A fitted model's guesses for possibly hypothetical materials (not simulated directly).

compound	symmetry	theory	estimated Eg [eV]
monoclinic SnGe2As4	#9	ML-HSE06 hybrid DFT	0.7